Neural-network predictions for real and hypothetical materials (not calculations).

C$_{14}$H$_{10}$CdO$_6$S$_2$ [C2/c]; ML-r2SCAN+rVV10 shifted to the HSE06 gap; predicted absorption onset relative to the band gap 0.061 eV
Tl$_2$SF$_4$ [P4$_2$/mnm]; ML-r2SCAN+SOC; conduction-electron spin splitting 0.0 meV
Co$_2$Tc$_2$NiMo$_3$O$_2$ [I4/mmm]; ML-r2SCAN meta-GGA; spin polarization at E$_F$ -16 %
BaMg$_{12}$ [I4/mmm]; ML-r2SCAN meta-GGA; maximum plasma frequency 4.85 eV